Machine-learning estimates for known or invented materials (not calculations)

* SnRh2In (Fm-3m), neutral Rh vacancy, Rh-rich: ML-r2SCAN ΔEf 0.08 eV
* NaTa₃O₈ (C2/c), neutral missing Ta atom (v_Ta), Ta-rich: ML-r2SCAN ΔEf 15.18 eV
* LaPt₂Sn₂ (P4/nmm), neutral missing La atom (v_La), La-rich: ML-r2SCAN ΔEf 4.47 eV
* Lu₂Zn₂O₅ (C2/m), neutral missing Lu atom (v_Lu), Lu-rich: ML-r2SCAN ΔEf 12.60 eV